compound	symmetry	method	formation energy from the elements [eV per atom]
Ag₂ZnGa	Imm2	ML-r2SCAN	0.02